Within ML-DFT (r2SCAN), Zr<sub>2</sub>TiSn<sub>3</sub> (Cmcm, orthorhombic) is found to have a R(633 nm) of 50.1 %.